Estimates for ideal, clean interfaces

Compound & Functional & Work of separation (WoS) [J/m^2] \\
\hline
bcc Na(110)/L21 Co$_{2}$FeAl(100) interface & estimated r2SCAN+rVV10 & 1.41 \\
orthorhombic PbO(100)/trigonal CaMg$_{2}$Bi$_{2}$(0001) interface & estimated r2SCAN+rVV10 & 0.37 \\